At the ML model of a dielectric-dependent hybrid + SOC level, PbSnO3/KTaO3 on KTa0.75Nb0.25O3(001) (remark: this method failed a lab check) shows a conduction band offset of KTaO3 with respect to PbSnO3 of 0.04 eV. According to an ML model of a dielectric-dependent hybrid + SOC, Ba0.5Sr0.5HfO3/Ba0.5Pb0.5Sn0.25Ti0.75O3 on SrTiO3(001) (remark: this method failed a lab check) has a conduction band offset of Ba0.5Pb0.5Sn0.25Ti0.75O3 with respect to Ba0.5Sr0.5HfO3 of -2.09 eV.